Machine-learning estimates (not first-principles results).

Li4FeGeO6 in C2, at 300 K | ML-r2SCAN | monoisotopic lattice thermal conductivity 6 W/m-K
Ba2Ca4ReAg5O12 in C2/m, at 300 K | ML-r2SCAN | monoisotopic lattice thermal conductivity 2.9 W/m-K
Ho3Cu3Sb4 in I-43d, at 300 K | ML-r2SCAN | monoisotopic lattice thermal conductivity 2.2 W/m-K
Si12TcAs9Ir4 in Pbcn, temperature: 300 | ML-r2SCAN | average LTC at 300 K excluding isotope scattering, from r2SCAN Boltzmann transport calculations 17 W/m-K
CdBe4S5 in P3m1, at 300 K | ML-r2SCAN | monoisotopic lattice thermal conductivity 15 W/m-K
Pd2Si4O7(VO4)4 in P-1, at 300 K | ML-r2SCAN+U | monoisotopic lattice thermal conductivity 3 W/m-K
ZnAu2F12 in C2/c, at 300 K | ML-r2SCAN | monoisotopic lattice thermal conductivity 1.1 W/m-K
Rb3Nb2Cu3Te3S9 in P63/mmc | ML-r2SCAN | average LTC at 300 K excluding isotope scattering, from r2SCAN Boltzmann transport calculations 0.6 W/m-K